Estimates, from a fitted model

# ML-estimated band gap [eV]; ML-estimated bulk modulus [GPa]
Ga0.54Sb1.46Te0.015 is 0.52, 43.5
Lu0.08Zn0.9P0.1S0.92 is 2.88, 73
Mn4CoReH6O14 is 1.77, 68
Nd2CrN2O11 is 3.05, 59
CaBiO3 is 1.83, 111
TiRuSn is 0.35, 149
PbS0.1W0.9O4 is 4.06, 61
Mg0.75Ca0.25O is 7.00, 143
Ga0.98Fe0.02F3 (R-3c, rhombohedral) is 6.07, 31.0
SiBiO3 is 3.26, 72
Ti0.2Te0.8O2 is 3.57, 43.6
InP0.94Sb0.06 (F-43m, cubic) is 1.22, 67
AgAlBr6Cs2 is 4.02, 14.0
Ge0.92P0.08S is 1.77, 30.6
Rb2ZnSn3S8 is 2.62, 23.1
Er0.4In0.6HO2 is 4.23, 114
ZrIn2PbSe3S3 is 1.32, 41.9
K3GaSiAg4Se7 is 2.03, 27.3
CaSn(InO3)2 (R-3, rhombohedral) is 3.50, 139
BiLu0.92Dy0.08O3 is 2.98, 87
Cu2GeSe2.54S0.46 is 1.04, 68
CuCdGeS3 is 2.03, 70
P-43m InGa3As4 is 1.06, 68
Yb2ZnS4 is 2.57, 73
HfS2.9Se0.1 is 2.05, 47.2
GdH2BrO5 is 4.95, 54
AgSc1.4Ti0.6S4 is 0.93, 77
CoSe0.6Ru0.4O5H2 (C2/c, monoclinic) is 2.00, 60
Pnma NaHoGeO3.94S0.06 is 4.93, 94
CsPbI0.61Br2.39 is 2.28, 14.0
Er0.89Bi0.11Cl3 is 4.82, 21.6
KHgSiO3F is 3.93, 67